ML estimates for known or invented materials.

AgAsS2 in P21/c
functional: ML-DFT (r2SCAN)
average longitudinal optical (LO) phonon energy: 23.8 meV

MoAgAsS in Cm
functional: ML-DFT (r2SCAN)
average longitudinal optical (LO) phonon energy: 23.2 meV

Sr2Lu6O11 in Pnnm
functional: ML-DFT (r2SCAN)
average longitudinal optical (LO) phonon energy: 61.3 meV

Ca3ZrTiO7 in P-1
functional: ML-DFT (r2SCAN)
average longitudinal optical (LO) phonon energy: 75.5 meV